Compound; Symmetry; Case; Theory; Electron work function [eV]
Hf4GeSn3; P21/m; (012) surface; ML-DFT-r2SCAN; 4.3
HfZrCTe; P-6m2; (11-21) surface; ML-DFT-r2SCAN; 3.4
IrPt3Hf4; P-3m1; (10-11) surface; ML-DFT-r2SCAN; 3.8
RhPd3ZnIn3; R-3m; (01-12) surface; ML-DFT-r2SCAN; 4.5
La2GeS; R-3m; (10-14) surface; ML-r2SCAN+rVV10; 3.5
GdMnNi3Cu; R3m; (0001) surface; ML-DFT-r2SCAN; 3.3
TaMg3; P63/mmc; (10-11) surface; ML-DFT-r2SCAN; 3.7
ErZrF; I4/mmm; (110) surface; ML-DFT-r2SCAN; 3.1